Rough figures, taken from calculations and perturbed at random

Q: What does approximate HSE06 give for an aluminum atom occupying a silicon site paired with sulfur replacing an oxygen atom in quartz (SiO2) (space group P3221)?
A: The location of ε(+2/+1) above the valence band edge is 1.76 eV.